Learned estimates of DFT results for materials that may not exist (not calculations):

- Sr2HfZnS5 (space group Cmc2_1, no. 36): ML-r²SCAN shifted to the HSE06 gap estimated E_onset − Eg 0.473 eV
- K2ZnTe2 (space group Ibam, no. 72): ML-r²SCAN+rVV10 shifted to the HSE06 gap estimated E_onset − Eg 0.257 eV
- C2H18CdN2O12Se2 (space group P-1): ML-r²SCAN+rVV10 shifted to the HSE06 gap estimated E_onset − Eg 0.429 eV
- ordered Na0.5Li0.5YF4 (space group Cmcm, no. 63): ML-r²SCAN shifted to the HSE06 gap estimated E_onset − Eg 0.254 eV